Estimates, from a fitted model

Table. ML-estimated thermal conductivity [W/(cm K)].
Ti0.5Hf0.5N0.93: 0.452
W0.3Mo0.7C: 0.94
BaAu5F17: 0.0104
La3IrAuClO7: 0.0178
BaS2Se: 0.0134
SrCdGe: 0.0167
CeOSbS2: 0.0091
Rb2Pd3O4: 0.0330
FeBaS2: 0.0171
LiY0.46Sc0.54F4: 0.0434
RbCl0.4Br0.6: 0.0196
Li4Ba3Sb4: 0.0159
Be3CdGe3P8Sn: 0.102
Ag2FeS8KV2: 0.0102
Sc0.02Al0.98N: 0.466
Gd2MgZr2HgO9: 0.0162
NaInIr2S6: 0.0336
CrNiTa: 0.088
MgSiS3: 0.0291
Gd2Al3.05Ge2.97Sn0.03: 0.190
ReC4O4 (P21/c): 0.063
Ca4.84Nd0.16Si3ClO12: 0.0241
CeNi4P3: 0.118
Cu3NbS3.52Se0.48: 0.0285
MgTe7Zn6: 0.0423
NaLaTe2: 0.0158
Sr0.95Ca0.05Cu: 0.425
Rb3In2I6Cl3: 0.00370
Sr10ZnAs6Cl4: 0.0114
CaAgP0.01As0.99 (P-62m): 0.0158
F3TlZn: 0.0175
Sr0.55Cd0.45F2: 0.0207